Q: What does ML-r2SCAN give for LaHo4ZnSi4O17 (space group No. 6)?
A: The effective mass (holes) is 7 m_0.

Q: What does ML-r2SCANh give for CuGaInPd4 (space group R-3)?
A: The predicted band gap is 0.0 eV.

Q: What does ML-HSE06 give for O_i in Y12Co6Cu4Bi4O37 (space group No. 14) (remark: further charges may be stable)?
A: The (+/0) level relative to the valence band maximum is 0.4 eV.

Q: What does ML-HSE06 give for Rb2YInI6 (space group R3)?
A: The predicted band gap is 3.2 eV.

Q: What does ML-r2SCAN+rVV10 give for the (112) surface of Na2AgSnSbBr8 (space group Pnma)?
A: The ionisation energy is 6.2 eV.

Task: estimate the ML-r2SCAN+rVV10 result for non-crystalline Ta0.48Hf0.34Lu0.18O2.15 (remark: a learned potential made the glass).
Answer: modulus of elasticity 113 GPa

Q: What does ML-r2SCAN with HSE06 band edges give for Ti5Si3 on GaN (0001) (remark: this method failed a lab check)?
A: The electron injection barrier is 0.2 eV.

Task: estimate the ML-r2SCAN result for La4P3 (space group I-43d).
Answer: shear modulus 34 GPa